Note: every value here is a machine-learned estimate of the named method's result; none was calculated or measured. Some random noise has been added.

For the Ti_i defect paired with interstitial Co at nearest-neighbour distance in Si, the estimated HSE06 neutral-state binding energy is 1.6 eV.
Note that the estimated HSE06 neutral-pair binding energy (positive when the pair is more stable than its separate neutral parts) for a vacancy on the Si sublattice in the first coordination shell of vanadium at a site normally held by Si in Si (Fd-3m) is 2.92 eV.
In the case of substitutional Ba on the Si site with substitutional Ta on the Si site as its nearest neighbour in Si (Fd-3m), the defect binding energy (pair and separate parts all uncharged, positive means bound) from estimated HSE06 is about 3.3 eV.
Method: estimated HSE06; property: total binding energy; structure: the vacancy-dopant cluster B2MgV in Si (Fd-3m) (remark: all defects neutral); value: about 3.4 eV.
Q: What is the estimated HSE06 pairwise binding energy for the Zr interstitial as a nearest neighbour of an interstitial Cr atom in SiC (F-43m) (remark: all defects neutral)? A: 3.15 eV.
The interstitial trapping energy (energy before capture minus energy after, neutral charge states throughout) for a single Al interstitial added to a monovacancy with four Sn substituted in its first shell in Ge (Fd-3m), according to estimated HSE06, is about 3.2 eV.
If you need the segregation energy per dopant atom for an interface between WSi2 (MoSi2 type) and Ge(001) containing an extra Zn atom between lattice sites (remark: an idealized interface), estimated r2SCAN gives -1.9 eV.
Note on the Sr (fcc)/SiGe(001) interface with an extra Cr atom between lattice sites (remark: an idealized interface): segregation energy (negative when the best interface site is more stable than a site inside the semiconductor) with estimated r2SCAN is -1.4 eV.
The table lists the estimated r2SCAN work of separation (relaxed, with the impurity staying on whichever surface gives the lower energy) for Pd(111) on VB(111) (CrB structure) with 3/4 ML of C between them (remark: not checked against measurements) as 2.1 J/m2.
Turning to Ge containing Bi on a host lattice site and Fe on the Ge sublattice as nearest neighbours, the estimated HSE06 pair dissociation energy (energy needed to split the neutral pair into isolated neutral defects) amounts to 1.7 eV.
The estimated HSE06 prediction for the binding energy (energy released when two neutral defects form a neutral pair) of Te substituting for O and the Li_i defect side by side in wurtzite ZnO is about -0.2 eV.
For a system consisting of a pair of adjacent defects in bulk hexagonal BN comprising Sr substituting for B and a single F interstitial (remark: all defects neutral), the estimated HSE06 pairwise binding energy is about 1.8 eV.
With the estimated HSE06 functional, the attachment energy (one extra neutral interstitial joining a neutral cluster, positive if bound) for Ge (Fd-3m) containing interstitial Cu attached to a monovacancy with four As substituted in its first shell works out to about 2.9 eV.
